# A fitted model's guesses for materials that may not exist

ML-r²SCAN+U run on WMnCeNaO6 (R3m, no. 160) finished: bulk modulus K = 131 GPa